Learned estimates of DFT results for known or invented materials:

At the ML-r2SCAN+rVV10 level, the body-centered tetragonal In (001)/hexagonal WC (10-10) interface shows a ΔΦ (In relative to WC) of -1.52 eV.
According to ML-DFT-r2SCAN, DyCoY2 in Cmcm has a C33 of 77 GPa.
At the ML-r2SCAN with HSE06 band edges level, Tm(Ba) in BaCa2O3 in Immm (in the growth that favours it most) (remark: further charges may be stable) shows a ΔEf(q = 0) with the Fermi energy at the VBM of 1.79 eV.
At the ML-DFT-r2SCAN level, yttrium niobate in C2/m (at 300 K) shows a Wigner coherence term as a percentage of total κL of 9.0.